Neural-network predictions for known or invented materials.

ML-r2SCAN+rVV10 and r2SCAN gives Be2GeON2 (P-4m2) a magnitude of the piezoelectric charge constant under hydrostatic pressure of 0.0 pC/N.